Surrogate-model predictions

I4/mmm In(101) on Pm-3m KMgF3(100) was studied in estimated r²SCAN+rVV10 (remark: this method failed a lab check: work of separation), where its ideal work of separation equals 0.25 J m-2.

Pb(001)/WSi-terminated W5Si3(110) was studied in estimated r²SCAN+rVV10 (remark: this method has passed no lab check, and failed one on pairs that react), where its ideal work of separation equals 2.08 J m-2.

Within estimated r²SCAN+rVV10, the Na(100)/InBi(001) interface is found to have an ideal work of separation of 0.89 J m-2.

I41/a SrZnF4(001) on I4/m CsAgO(110) was studied in estimated r²SCAN+rVV10, where its ideal work of separation equals 0.33 J m-2.

the NdS(100)/ZnSb2O6(100) interface was studied in estimated r²SCAN+rVV10 (remark: this method failed a lab check: work of separation), where its ideal work of separation equals 2.55 J m-2.

the RuS2(100)/AlP(110) interface was studied in estimated r²SCAN+rVV10, where its ideal work of separation equals 1.19 J m-2.

Within estimated r²SCAN+rVV10, the CaTi2O4(021)/TaAs(103) interface is found to have an ideal work of separation of 2.45 J m-2.

the NbIr(101)/HfS2(0001) interface was studied in estimated r²SCAN+rVV10 (remark: this method failed a lab check: work of separation), where its ideal work of separation equals 1.25 J m-2.

the Pt2Si(112)/NbIr(110) interface was studied in estimated r²SCAN+rVV10, where its ideal work of separation equals 4.15 J m-2.

the BaNb4O6(001)/VTc(110) interface was studied in estimated r²SCAN+rVV10, where its ideal work of separation equals 1.97 J m-2.

the ZrPtGe(001)/Ti2Se(010) interface was studied in estimated r²SCAN+rVV10, where its ideal work of separation equals 3.14 J m-2.

the NbSe2(0001)/Na3Sb(10-10) interface was studied in estimated r²SCAN+rVV10 (remark: this method failed a lab check: work of separation), where its ideal work of separation equals 0.62 J m-2.

I4/mcm Fe2B(101) on Pm-3m CoGa(111) was studied in estimated r²SCAN+rVV10, where its ideal work of separation equals 3.98 J m-2.

Within estimated r²SCAN+rVV10, the V3B4(112)/CaZn2As2(0001) interface (remark: this method failed a lab check: work of separation) is found to have an ideal work of separation of 1.88 J m-2.

Within estimated r²SCAN+rVV10, the cubic NbN(100)/Ba2OTe(001) interface (remark: this method failed a lab check: work of separation) is found to have an ideal work of separation of 0.67 J m-2.

Within estimated r²SCAN+rVV10, the SrSe(100)/CuPN2(101) interface is found to have an ideal work of separation of 1.63 J m-2.